The (11-1) surface of Li6ScGa2 in Cm was studied in ML-DFT (r2SCAN), where its work function equals 2.97 eV.